Estimates, from a fitted model

For each compound: ML-estimated elastic constant c12 [GPa]; ML-estimated formation enthalpy [eV/atom]; ML-estimated atomic volume [Å^3]; ML-estimated Young's modulus [gigapascals]
Ti5SiB2: 78 -0.72 13.47 282
Ga0.8In0.2S: 29 -0.91 22.4 51